Task: estimate the ML-HSE06 result for melt-quenched amorphous AsTeSe (atomic ratio As:Te:Se = 21:51:28) (remark: a learned potential made the glass).
Answer: predicted band gap excluding tail states 1.5 eV